Se2C (Fm-3m, no. 225)
functional: ML-r2SCAN
remark: without LO-TO splitting
highest zone-center phonon frequency: 851 cm-1

Al3Pd2Hf (P4/mmm, no. 123)
functional: ML-r2SCAN
predicted band gap: 0.00 eV

MnSe2O8 (C2/m, no. 12)
functional: ML-r²SCAN+U+rVV10 and HSE06
static dielectric constant: 7.4

Pb3Mn (I4/mmm, no. 139)
functional: ML-PBEsol
phonon-limited resistivity at 300 K: 51 μΩ cm

In2MgCa (Pnma, no. 62)
functional: ML-r2SCAN
formation energy: -0.40 eV/atom

stannic selenide(0 1 0) slab (Pna2_1, no. 33)
functional: ML-r2SCAN
surface energy: 0.31 J/m2

InTm2 (P6_3/mmc, no. 194)
functional: ML-PBEsol+SOC
phonon-limited resistivity at 300 K: 63 μΩ cm

F in Pt at 500 K
functional: ML-r2SCAN
free energy of segregation to grain boundaries: -0.66 eV

BaRbCl3 (Pnma, no. 62)
functional: ML-r²SCAN+rVV10
mean electron effective mass: 0.50 m_e

CaP2O6 (P-31m)
functional: ML-r²SCAN, without spin-orbit coupling, over all directions
mean electron effective mass: 0.61 m_e

Hf3Ti4Fe16Cu (C2/c), (111) surface
functional: ML-r2SCAN
surface energy: 2.52 J/m2

Y4TeSe3Br4O12 (P4/nmm, no. 129)
functional: ML-r²SCAN+rVV10
mean electron effective mass: 0.96 m_e

interface of ZnTe with AlAs1−xSbx (x = 0.375) on a (001) In0.125Al0.875Sb substrate
functional: ML-HSE06+SOC
remark: this method failed a lab check
hole barrier from the first layer into the second: -0.19 eV

Zn6PtPd(1 1 0) slab (P4/mmm, no. 123)
functional: ML-r2SCAN
work function: 4.59 eV

Pt2IrMg4 (R-3m, no. 166)
functional: ML-r2SCAN
plasma frequency: 4.66 eV

antimony(III,V) oxide(1 0 0) slab (P4_2/mnm, no. 136)
functional: ML-RPBE
adsorption energy of N by RPBE: 2.53 eV

palladium monosulfide (P4_2/m, no. 84), chlorine-for-sulfur substitution
functional: ML-r²SCAN with HSE06 band edges
remark: further charges may be stable
transition level above valence band (+1/0): 0.80 eV

Ga2O3 (Pbcn), Ga vacancy, in the growth that favours it most
functional: ML-r²SCAN with HSE06 band edges
remark: further charges may be stable
formation energy with Fermi level in mid gap: 4.77 eV

MoLaSe4 (C2/c, no. 15)
functional: ML-r2SCAN
bulk modulus: 44.8 GPa

TbBaNaBr6 (P-31c, no. 163), neutral sodium vacancy, Na-rich
functional: ML-r²SCAN+rVV10
formation energy: 5.09 eV

R-3m PtCoO2(01-12) on Cmcm Ta3N5(001)
functional: ML-r²SCAN+rVV10 with HSE06 band edges
remark: this method failed a lab check
electron barrier: 1.00 eV

ZrCu5 on Si(110), with segregated Sb
functional: ML-r²SCAN with HSE06 band edges
remark: this method failed a lab check
electron barrier: 0.28 eV

Pt (111) bonded to WSi-terminated W5Si3 (110) (W5Si3 structure)
functional: ML-r²SCAN+rVV10
remark: this method failed a lab check
work of separation: 5.29 J/m²

ZnCdMgAs2 (Pmmn, no. 59)
functional: ML-r2SCAN
shear modulus: 27.8 GPa

RuIr2 (Immm), (013) surface
functional: ML-r2SCAN
surface energy: 2.83 J/m2

Ir (001) bonded to NbN (110) (rock salt structure)
functional: ML-r²SCAN+rVV10
remark: this method failed a lab check
work of separation: 4.62 J/m²

ThLi2TeO6(10-11) slab (P-31c, no. 163), from the bulk band edges
functional: ML-HSE06
ionization energy: 7.23 eV

cubic YbHg (100)/cubic TiPtGe (100)
functional: ML-r²SCAN+rVV10 with HSE06 band edges
remark: this method failed a lab check
electron barrier: 0.94 eV

bilayer ZnC4H2O4(H2O)2
functional: ML-r²SCAN+rVV10
remark: this method failed a lab check
work of separation: 0.621 J/m²

amorphous Ta69Bi31 oxide
functional: ML-r²SCAN+rVV10
remark: a learned potential made the glass
formation energy: -2.64 eV/atom

Mo3Zn2O8 (P6_3mc, no. 186), niobium-for-molybdenum substitution
functional: an ML model of the study of a defect (r²SCAN, against HSE06's band edges)
remark: further charges may be stable
defect's formation energy in mid-gap, under the growth that favours it: 1.59 eV

melt-quenched amorphous Zr0.84Si0.16Ox
functional: ML-r²SCAN with HSE06's shift
remark: a learned potential made the glass; this method failed a lab check
predicted Tauc gap: 5.20 eV